Estimates, from a fitted model

Columns: ML-estimated lattice parameter c [ångströms]; ML-estimated atomic volume Ω [Å³]; ML-estimated formation enthalpy [eV atom⁻¹]; ML-estimated bulk modulus [GPa]
I4/mmm In0.92Hg0.08 | 5.24 25.8 -0.04 41.4
P6̄m2 Ga(Nd₂O₃)₂ | 7.78 15.34 -3.4 131
I4/mmm NdNbSi | 10.98 21.5 -0.65 89
R3̄m Rb₄Cl₇ | 16.46 33.5 -1.7 12.9
P4/mbm Ba3In2Cl12 | 9.39 28.0 -2.2 25.7
P4/nmm SnGeO | 8.20 19.22 -0.9 48.5
P4/nmm Ba₀.₂₁Sr₀.₇₉SnF₄ | 12.17 16.39 -3.2 32.8
P3̄ Li₂SnH₆O₁₂ | 9.01 9.48 -0.9 30.5
P6₃mc GeBa₆Se₈ | 9.77 32.5 -2.0 36.5
P6₂22 Cr₀.₈Co₀.₂Si₂ | 8.16 12.18 -0.27 169
P63/mmc CsNdSe2 | 22.27 34.0 -2.0 36.1
I4/m Sr5Sm8Mn4O21 | 6.15 14.33 -3.2 124
P4/mbm Sm₂.₁₁Si₂Mg₀.₈₉ | 4.464 22.8 -0.74 76
R3̄ NaTl₂Cl₃ | 12.88 28.8 -1.4 19.8
P4/nmm SrFTbS₂ | 11.76 20.8 -2.9 74
P4/nmm SmOsAsO | 7.98 17.03 -1.8 139
P4/nmm BiOS₂Y | 12.19 21.1 -1.8 72
P6₃/mmc YF₂In | 11.61 18.31 -3.0 61
P4₁2₁2 TlAuCl₆ | 11.00 27.7 -0.55 12.7
R3̄ Sr₃Cu₂ | 17.49 34.2 -0.08 21.4
P4/mbm Er₂InSi₂ | 4.326 20.8 -0.70 84
P3̄m1 Ba₃MnV₂O₉ | 8.51 14.43 -2.9 97
P6/mmm Ti₀.₈Cr₀.₂B₂ | 4.270 8.43 -0.9 242
I4/mmm RbRu₂Sb₂ | 14.46 25.6 -0.29 38.6
P3̄m1 CdBr₁.₉₈Cl₀.₀₂ | 9.95 28.6 -1.1 21.6
R3m CaLaC₁.₆Si₀.₄O₆F | 12.09 11.99 -2.9 96
R3̄ CaMnZnTeTi₄O₁₂ | 11.88 11.52 -2.8 167
P3̄m1 PHg₂ | 7.95 22.7 0.04 39.8
R3̄m Ba₂Mn₃O₈ | 12.05 13.18 -2.4 115
R3̄c Cs₃Gd₂H₉ | 12.33 20.1 -0.48 17.3
R3̄c DySi₃Ga₇ | 11.62 18.12 -0.22 76
P6̄m2 Nb₀.₉Gd₀.₁S₂ | 13.92 19.69 -1.3 69